## Al$_6$Sb$_2$MoIr$_3$ (R3, rhombohedral)
ML-r2SCAN meta-GGA results
reflectance at 650 nm: 41 %

## ZrZn (I41/amd)
ML-r2SCAN meta-GGA results
reflectance at 650 nm: 53 %

## strontium platinum silicide (SrPtSi) (P2$_1$/c, monoclinic)
ML-r2SCAN meta-GGA results
reflectance at 650 nm: 50 %

## La-Zn-In-Sn compound La$_4$Zn$_4$In$_3$Sn (P2$_1$/m, monoclinic)
ML-r2SCAN meta-GGA results
reflectance at 650 nm: 55 %

## Ba-In-Zn compound Ba$_3$In$_4$Zn$_4$ (I$\bar{4}$3m, cubic)
ML-r2SCAN meta-GGA results
reflectance at 650 nm: 59 %

## In$_6$Cd$_2$Ba$_3$Si$_2$Ge$_2$ (P$\bar{1}$, triclinic)
ML-r2SCAN meta-GGA results
reflectance at 650 nm: 58 %

## CaZrBi2 (R-3m)
ML-r2SCAN+rVV10 results
reflectance at 650 nm: 40 %

## manganese iridium germanide (Mn$_2$Ir$_{12}$Ge$_7$) (P$\bar{3}$, trigonal)
ML-r2SCAN meta-GGA results
reflectance at 650 nm: 54 %

## La-Ag-Mg compound LaAgMg (C2/m, monoclinic)
ML-r2SCAN meta-GGA results
reflectance at 650 nm: 63 %

## LaPt2 (I4/mmm)
ML-r2SCAN meta-GGA results
reflectance at 650 nm: 52 %

## Yb-Li-Pb compound YbLiPb (P6$_3$/mmc, hexagonal)
ML-r2SCAN meta-GGA results
reflectance at 650 nm: 50 %

## strontium aluminum rhodium germanide (Sr$_2$AlRh$_4$Ge$_3$) (P$\bar{4}$m2, tetragonal)
ML-r2SCAN meta-GGA results
reflectance at 650 nm: 58 %

## Lu2RuCu3Si4 (P-4m2)
ML-r2SCAN meta-GGA results
reflectance at 650 nm: 54 %

## copper silver palladium sulfide (Cu$_3$AgPd$_4$S$_4$) (Cmmm, orthorhombic)
ML-r2SCAN meta-GGA results
reflectance at 650 nm: 44 %

## chromium palladium phosphide (Cr$_2$PdP$_3$) (P6$_3$/mmc, hexagonal)
ML-r2SCAN meta-GGA results
reflectance at 650 nm: 49 %

## lithium hafnium selenide (Li$_5$Hf$_3$Se$_8$) (R$\bar{3}$m, rhombohedral)
ML-r2SCAN+rVV10 results
reflectance at 650 nm: 20 %

## Ca12Cu3PdAu2 (P4/mmm)
ML-r2SCAN meta-GGA results
reflectance at 650 nm: 73 %

## calcium phosphide (Ca$_2$P) (Fm$\bar{3}$m, cubic)
ML-r2SCAN meta-GGA results
reflectance at 650 nm: 20 %

## Sc2GaGe2 (P4/mbm)
ML-r2SCAN meta-GGA results
reflectance at 650 nm: 55 %

## CaSrY₂Mo (#123)
ML-r2SCAN meta-GGA results
reflectance at 650 nm: 54 %

## Ni$_9$Si$_2$O$_2$ (I$\bar{4}$m2, tetragonal)
ML-r2SCAN meta-GGA results
reflectance at 650 nm: 62 %

## Mg3Pd3Ga8 (Immm)
ML-r2SCAN meta-GGA results
reflectance at 650 nm: 64 %

## Mn$_4$SiBi (Cmcm, orthorhombic)
ML-r2SCAN meta-GGA results
reflectance at 650 nm: 54 %

## zirconium hafnium arsenide (Zr$_2$HfAs$_2$) (P4/mbm, tetragonal)
ML-r2SCAN meta-GGA results
reflectance at 650 nm: 52 %

## La3Ga4Al2 (C2/m)
ML-r2SCAN meta-GGA results
reflectance at 650 nm: 48 %

## Nb2Cr3Rh (P63/mmc)
ML-r2SCAN meta-GGA results
reflectance at 650 nm: 62 %

## Y2Ir6B (Fm-3m)
ML-r2SCAN meta-GGA results
reflectance at 650 nm: 48 %

## BaBiAl$_2$O$_6$ (C2/c, monoclinic)
ML-r2SCAN meta-GGA results
reflectance at 650 nm: 10 %

## ScNbMo₆Ir₁₂ (#71)
ML-r2SCAN meta-GGA results
reflectance at 650 nm: 63 %

## Ce3GaS2 (C2/m)
ML-r2SCAN meta-GGA results
reflectance at 650 nm: 46 %

## Ba-Ni-Ti compound BaNiTi$_2$ (I2$_1$2$_1$2$_1$, orthorhombic)
ML-r2SCAN meta-GGA results
reflectance at 650 nm: 53 %

## La2Cu3InSb4 (P-4m2)
ML-r2SCAN meta-GGA results
reflectance at 650 nm: 55 %